IIRC the ML-estimated Debye temperature of Pd₁₇O₁₅ is around 347 K.